Estimates for ideal, clean interfaces

We ran estimated r²SCAN+rVV10 on Cmcm YGe(111) on P42/mnm SnO2(100) (remark: this method failed a lab check: work of separation) and found that its interface separation energy is 2.06 J m⁻².

When I4/mmm Pt2Si(100) on Ibam Na3AgO2(110) is calculated with estimated r²SCAN+rVV10 (remark: this method failed a lab check: work of separation), the interface separation energy is 1.47 J m⁻².

When a film of cubic VIr3(111) on hexagonal Ta5N6(0001) is calculated with estimated r²SCAN+rVV10, the interface separation energy is 3.64 J m⁻².

When a film of cubic LuIr2(111) on rhombohedral Te4O9(0001) is calculated with estimated r²SCAN+rVV10 (remark: this method failed a lab check: work of separation), the interface separation energy is 3.48 J m⁻².